Surrogate-model predictions for real and hypothetical materials (not simulated directly)

Q: What does ML-r2SCAN+rVV10 give for amorphous Si-As-Ge (33 at.% As and 11 at.% Ge, balance Si) (remark: a learned potential made the glass)?
A: The volumetric mass density is 3.95 g/cc.

Q: What does ML-r²SCAN give for a-SiO2/PoO_x/a-HfO2 (3.6×10¹⁴ Po atoms/cm² in the interlayer) (remark: a learned potential made the glass; this method failed a lab check; the HfO2 is largely crystalline)?
A: The Vth change is -0.844 V.

Task: estimate the ML-r2SCAN+rVV10 result for the (11-20) face of RbFrS (space group R-3m, #166).
Answer: VBM depth below vacuum 2.91 eV

Q: What does ML-r²SCAN give for the (100) surface of MgO (space group Fm-3m)?
A: The energy of hydrogen adsorption with the regularized-restored SCAN (r²SCAN) functional is 1.96 eV.

Task: estimate the ML-r²SCAN result for CrAlCuO4 (space group P2/m, #10).
Answer: shear modulus G 85 GPa

Task: estimate the ML-r2SCAN+rVV10 result for Ti(0001) on MgB2(10−11) (aluminium diboride structure) (remark: this method failed a lab check).
Answer: work of separation (WoS) 3.94 J/m^2

Q: What does ML-r²SCAN give for SnNi21V7Hf3 (space group Cmcm, #63)?
A: The ρ(300 K) is 91 μΩ cm.

Q: What does ML-r²SCAN give for Zr2NiAl3 (space group R-3m)?
A: The bulk modulus B_0 is 132 GPa.

Task: estimate the ML-r²SCAN result for the (100) face of Fe10Mn3B9 (space group Amm2, #38).
Answer: electron work function 4.36 eV

Q: What does ML-r2SCAN, quasi-harmonic to first order give for InKSi2O6 (space group C2/c, #15)?
A: The mean linear thermal expansion coefficient at 300 K from r2SCAN is 7.1 ×10⁻⁶ K⁻¹.

Q: What does ML-r²SCAN give for the (01-12) face of BiRh3Mn2 (space group P-3m1, #164)?
A: The surface energy γ is 1.33 J/m^2.

Q: What does ML-HSE06 give for V4CaO8 (space group C2/m, #12)?
A: The electronic dielectric constant is 4.59.